Compound	Method	Remark	Rigid work of separation [J/m²]
Al3Cd on amorphous SiO2	ML-r²SCAN	a learned potential made the glass	0.56
film of Ti₃Pt on zirconia, interfacial oxygen 7 nm⁻²	ML-r²SCAN	a learned potential made the glass	3.87
film of Ni₃La on hafnium oxide	ML-r²SCAN	a learned potential made the glass	2.49
CuNi on amorphous SiO2	ML-r²SCAN	a learned potential made the glass	0.52
largely disordered CaOs on amorphous HfO2 with 2 O/nm² between them	ML-r²SCAN	a learned potential made the glass	3.64
film of Ca₃W on zirconia	ML-r²SCAN	a learned potential made the glass	3.43
film of SbTi on zirconia, interfacial oxygen 4.5 nm⁻²	ML-r²SCAN	a learned potential made the glass	3.25
film of crystalline YCdN₂ on zirconia, interfacial oxygen 4.5 nm⁻²	ML-r²SCAN	a learned potential made the glass	3.62
film of crystalline TaZrN₂ on alumina	ML-r²SCAN	a learned potential made the glass	1.06
film of Mg₃La on silica	ML-r²SCAN	a learned potential made the glass	1.71
film of crystalline NiW on alumina, interfacial oxygen 4.5 nm⁻²	ML-r²SCAN	a learned potential made the glass	2.13
film of crystalline HfAlN₂ on alumina	ML-r²SCAN	a learned potential made the glass	2.59
film of crystalline NbRh on alumina, interfacial oxygen 2 nm⁻²	ML-r²SCAN	a learned potential made the glass	2.85
film of PtRh on alumina, interfacial oxygen 2 nm⁻²	ML-r²SCAN	a learned potential made the glass	1.54
film of Pt₃Cu on zirconia, interfacial oxygen 4.5 nm⁻²	ML-r²SCAN	a learned potential made the glass	2.27
film of crystalline Zr₃MoN₄ on alumina	ML-r²SCAN	a learned potential made the glass	1.78